1. crystalline CrW on amorphous Al2O3 with 2 O/nm² between them: ML-r2SCAN meta-GGA (remark: a learned potential made the glass) work of separation with slabs frozen at the interface geometry 2.20 J m⁻²
2. film of crystalline ZrN on amorphous Al₂O₃, with 2 O/nm² at the interface: ML-r2SCAN meta-GGA (remark: a learned potential made the glass) work of separation with slabs frozen at the interface geometry 3.47 J m⁻²
3. film of largely disordered BiSr on amorphous ZrO₂: ML-r2SCAN meta-GGA (remark: a learned potential made the glass) work of separation with slabs frozen at the interface geometry 2.19 J m⁻²
4. BaBi on amorphous SiO2: ML-r2SCAN meta-GGA (remark: a learned potential made the glass) work of separation with slabs frozen at the interface geometry 1.30 J m⁻²